These calculated values have been blurred a little, so none is exact

4H-SiC, single Mg atom replacing Si and Mg on the Si sublattice side by side
functional: approximate HSE06
remark: Mg_Si–Mg_Si can rearrange into a lower defect
defect-pair binding energy for Mg_Si(-1) + Mg_Si(-1) → Mg_Si–Mg_Si(-2): -0.28 eV

β-Ga2O3, nearest-neighbor pair of N replacing an O atom and Hf substituting for Ga
functional: approximate HSE06
+3/+2 ionization level above the VBM: 1.24 eV

wurtzite AlN, Zr in place of one Al atom next to a N vacancy
functional: approximate HSE06
energy of the +3/+2 transition above the valence band top: 0.46 eV

monoclinic HfO2, complex of the Lu_Hf substitutional defect and substitutional Sc on the Hf site at nearest-neighbour separation
functional: approximate HSE06
remark: the host may rearrange around Lu_Hf–Sc_Hf(+2); the host may rearrange around Lu_Hf–Sc_Hf(+1)
ε(+2/+1) above the valence band maximum: -0.26 eV

alpha-quartz SiO2 in P3221, vacant Si site beside a C atom occupying a Si site
functional: approximate HSE06
remark: C_Si–v_Si(-2) has rearranged away from the named sites; the host may rearrange around C_Si–v_Si(-2); C_Si–v_Si(-2) may not be converged; C_Si–v_Si(-3) may not be converged; C_Si–v_Si can rearrange into a lower defect
-2/-3 level, VBM-referenced: 5.67 eV

rhombohedral LaAlO3, interstitial H in charge state -1
functional: approximate HSE06
migration barrier (within the (0 0 1) plane): 1.02 eV

BeO in P63mc, +1 state of Cl_O–V_O pair, wurtzite
functional: approximate r2SCAN
remark: At the highest saddle the closed shell isn't the lowest electronic state
activation energy for migration (within the (0 0 1) plane): 5.13 eV

zinc-blende GaAs in F-43m, complex of a N atom occupying an As site and Si at an As site
functional: approximate HSE06
energy gain upon N_As(0) + Si_As(-1) → N_As–Si_As(-1): -0.45 eV

α-Al2O3, Zn substituting for Al beside substitutional N on the O sublattice
functional: approximate HSE06
transition level above valence band (-1/-2): 3.87 eV

bulk hexagonal BN, carbon on the nitrogen site
functional: approximate HSE06
E(0/-1) − E_VBM: 2.41 eV

cuprite (Cu2O), Na_Cu-H_i complex
functional: approximate HSE06
depth of the +1/0 level below the CBM: 1.41 eV

monoclinic ZrO2 in P21/c, Al on the Zr site next to a N_O substitution
functional: approximate HSE06
remark: Al_Zr–N_O(+6) has rearranged away from the named sites; Al_Zr–N_O(+6) may not be converged; the host may rearrange around Al_Zr(+1)
charge-conserving binding energy for Al_Zr(+1) + N_O(+5) → Al_Zr–N_O(+6): 3.6 eV

wurtzite GaN, Ca_Ga-Zn_Ga pair
functional: approximate HSE06
transition level for -1/-2 relative to the VBM: 1.27 eV

bixbyite In2O3, H_i defect in the first coordination shell of F substituting for O
functional: approximate HSE06
charge-neutral pair binding energy: -0.85 eV

cubic GaSb, nearest-neighbor pair of zinc at a gallium site and a tellurium atom occupying an antimony site
functional: approximate HSE06
neutral complex dissociation energy: 0.95 eV

periclase (MgO), F_O-Ti_Mg pair
functional: approximate HSE06
remark: at or just beyond a band edge in HSE06
energy of the 0/-1 transition above the valence band top: 6.78 eV